AlPO₄(0001) on top of Ca₂Pt₃O₈(0001)
functional: ML-r2SCAN+rVV10 with HSE06 band edges
conduction band offset of the film with respect to the substrate: 2.97 eV

BaSnO₃(100) on top of BaAu₂P₄(001)
functional: ML-r2SCAN+rVV10 with HSE06 band edges
conduction band offset of the film with respect to the substrate: -0.77 eV

LiF(100) on top of RbBaCl₃(100) (Pm3̄m)
functional: ML-r2SCAN+rVV10 with HSE06 band edges
conduction band offset of the film with respect to the substrate: 3.62 eV

P-43m Cu3NbS4(110) on I4mm BaSrTi2O6(110) [perovskite (100)], fit 2
functional: ML-r2SCAN+rVV10 with HSE06 band edges
conduction band offset of the film with respect to the substrate: 1.00 eV

InTaO₄(010) on top of Bi₄Si₃O₁₂(100)
functional: ML-r2SCAN+rVV10 with HSE06 band edges
conduction band offset of the film with respect to the substrate: -0.19 eV

ThOTe(001) on top of SrMg₂As₂(0001)
functional: ML-r2SCAN+rVV10 with HSE06 band edges
conduction band offset of the film with respect to the substrate: -1.94 eV

CdSnP₂(110) on top of KSmS₂(0001), fit 3
functional: ML-r2SCAN+rVV10 with HSE06 band edges
remark: 4f levels left out
conduction band offset of the film with respect to the substrate: -2.82 eV

cubic ZnS(110) on top of KNdS₂(101̄1), fit 3
functional: ML-r2SCAN+rVV10 with HSE06 band edges
remark: 4f levels left out
conduction band offset of the film with respect to the substrate: 0.38 eV

Fm-3m LiF(100) on P4mm PbTiO3(210)
functional: ML-r2SCAN+rVV10 with HSE06 band edges
conduction band offset of the film with respect to the substrate: 5.03 eV

BaSe(100) on top of KCl(110)
functional: ML-r2SCAN+rVV10 with HSE06 band edges
conduction band offset of the film with respect to the substrate: -1.19 eV

P63/mmc Na3As(0001) on R-3m Bi2Te3(0001)
functional: ML-r2SCAN+rVV10 with HSE06 band edges
conduction band offset of the film with respect to the substrate: 1.42 eV

hexagonal CdSe(112̄0) on top of MnTiO₃(011̄2)
functional: ML-r2SCAN+rVV10 with HSE06 band edges
conduction band offset of the film with respect to the substrate: -1.65 eV